ML estimates.

A neutral missing S atom (VS) in trigonal Ni2CoS6 (P-3) (S-rich conditions) was studied in ML-r2SCAN+rVV10, where its energy of formation equals 1.27 eV.
Within ML-r2SCAN meta-GGA, a neutral missing Al atom (VAl) in cubic PtAl (Pm-3m) (Al-rich conditions) is found to have an energy of formation of 0.98 eV.
A neutral missing O atom (Va_O) in orthorhombic Lu2VO4(AsO4) (Pmc21) (O-rich conditions) was studied in ML-r2SCAN meta-GGA, where its energy of formation equals 2.23 eV.
A neutral missing Ge atom (VGe) in tetragonal TiCo4Ge6 (I-42m) (Ge-rich conditions) was studied in ML-r2SCAN meta-GGA, where its energy of formation equals 1.09 eV.
A neutral missing O atom (VO) in orthorhombic Sr2Ga2O5 (Pbca) (O-rich conditions) was studied in ML-r2SCAN meta-GGA, where its energy of formation equals 4.45 eV.
Within ML-r2SCAN+rVV10, a neutral missing Y atom (VY) in orthorhombic Y3GaS2 (Cmcm) (Y-rich conditions) is found to have an energy of formation of 2.00 eV.
A neutral missing Te atom (VTe) in tetragonal Tl2MgSnTe4 (I-42m) (Te-rich conditions) was studied in ML-r2SCAN+rVV10, where its energy of formation equals 1.42 eV.
Within ML-r2SCAN meta-GGA, a neutral missing Ir atom (VIr) in triclinic Sc17Ir6MoO36 (P1) (Ir-rich conditions) is found to have an energy of formation of -0.38 eV.